Estimated by a model fitted to DFT

| Formula | Space group | Case | Theory | Result |
|---|---|---|---|---|
| B4 ZnO | - | complex of cobalt in an interstitial position and sodium in an interstitial position (Co_i–Na_i) | ML-predicted HSE06 | pair binding energy ((Co_i-Na_i)⁺³ formed from Co_i⁺² + Na_i⁺¹, positive = bound) -0.84 eV |
| zinc-blende AlAs | - | complex of iron on the aluminum site and sodium in an interstitial position (Fe_Al–Na_i) | estimated HSE06 | pair binding energy (p-type limit, EF = Ev, positive = bound) 0.11 eV |
| CuAu-I ordered GaInAs2 | P-4m2 | complex of the gallium vacancy and fluorine in an interstitial position (V_Ga–F_i), an ordered alloy | surrogate HSE06 | pair binding energy ((V_Ga-F_i)⁻² formed from V_Ga⁻¹ + F_i⁻¹, positive = bound) 0.86 eV |
| diamond cubic Si | Fd-3m | Be on Si's site next to interstitial Fe | surrogate HSE06 | pair binding energy ((Be_Si-Fe_i)⁰ formed from Be_Si⁻² + Fe_i⁺¹ + h⁺, positive = bound) 1.56 eV |
| C-type Y2O3 | - | complex of tungsten on the yttrium site and vanadium in an interstitial position | estimated HSE06 | pair binding energy (neutral pair from neutral constituents, positive = bound) 1.53 eV |
| rhombohedral perovskite AlLaO3 | - | complex of indium on the lanthanum site and a lanthanum self-interstitial (In_La–La_i) | ML-HSE06 | pair binding energy ((In_La-La_i)⁻¹ formed from In_La⁰ + La_i⁺¹ + 2 e⁻, positive = bound) 1.56 eV |
| zinc-blende CdTe | - | complex of indium on the cadmium site and oxygen in an interstitial position (In_Cd–O_i) | surrogate HSE06 | pair binding energy (neutral pair from neutral constituents, positive = bound) 0.12 eV |
| wurtzite AlN | P63mc | Ga on Al's site next to interstitial Be | surrogate HSE06 | pair binding energy (n-type limit, EF = Ec, positive = bound) 0.22 eV |
| diamond-cubic Ge | Fd-3m | complex of a substitutional silicon impurity and a substitutional tellurium impurity (Si_Ge–Te_Ge) | ML-predicted HSE06 | pair binding energy ((Si_Ge-Te_Ge)⁺² formed from Si_Ge⁰ + Te_Ge⁺², positive = bound) -0.08 eV |
| ZnGaInO4 | P2/m | complex of barium on the indium site and tungsten on the zinc site (Ba_In–W_Zn), an ordered alloy | estimated HSE06 | pair binding energy (neutral pair from neutral constituents, positive = bound) 2.55 eV |
| alpha-Al2O3 | R-3c | Ga on Al's site next to Sn on Al's site | surrogate HSE06 | pair binding energy (n-type limit, EF = Ec, positive = bound) -0.22 eV |
| rutile SnO2 | P42/mnm | Ta on Sn's site next to interstitial N | estimated HSE06 | pair binding energy (EF = Ev + Eg/2, positive = bound) -0.01 eV |
| ZrHfO4 | Pc | complex of strontium on the hafnium site and tungsten on the hafnium site (Sr_Hf–W_Hf), an ordered alloy | ML-predicted HSE06 | pair binding energy (neutral pair from neutral constituents, positive = bound) 5.05 eV |
| zinc-blende GaAs | F-43m | complex of lithium on the gallium site and tin on the gallium site (Li_Ga–Sn_Ga) | ML-predicted HSE06 | pair binding energy ((Li_Ga-Sn_Ga)⁻¹ formed from Li_Ga⁻² + Sn_Ga⁺¹, positive = bound) 0.6 eV |
| quartz (SiO2) | P3221 | complex of the oxygen vacancy and copper in an interstitial position (V_O–Cu_i) | ML-HSE06 | pair binding energy ((V_O-Cu_i)⁺⁴ formed from V_O⁺² + Cu_i⁺², positive = bound) -2.41 eV |
| monoclinic HfO2 | - | complex of lutetium on the hafnium site and tin on the hafnium site (Lu_Hf–Sn_Hf) | surrogate HSE06 | pair binding energy ((Lu_Hf-Sn_Hf)⁺¹ formed from Lu_Hf⁺¹ + Sn_Hf⁰, positive = bound) 0.16 eV |